CaNi4Ir (P21/m) | ML-DFT-r2SCAN | magnetisation μ$_{0M}$ 0.339 T
Sr$_3$La$_4$Cu$_8$Pb$_6$O$_{27}$ (No. 160) | ML-DFT-r2SCAN | magnetisation μ$_{0M}$ 0.011 T
DyZrVCo$_2$Ge (No. 115) | ML-DFT-PBEsol (remark: 4f moments left out) | magnetisation μ$_{0M}$ 0.026 T
MnAgO4 (I41md) | ML-DFT-r2SCAN | magnetisation μ$_{0M}$ 0.231 T
CsZrScCr$_2$CuO$_{11}$ (No. 164) | ML-r2SCAN+U | magnetisation μ$_{0M}$ 0.030 T
V$_4$Sb$_3$RuSe$_{12}$O$_{30}$ (No. 15) | ML-DFT-r2SCAN | magnetisation μ$_{0M}$ 0.026 T
Cr3Fe13 (Pm) | ML-DFT-r2SCAN | magnetisation μ$_{0M}$ 1.740 T
SrMn2S5 (P21/c) | ML-DFT-r2SCAN | magnetisation μ$_{0M}$ 0.002 T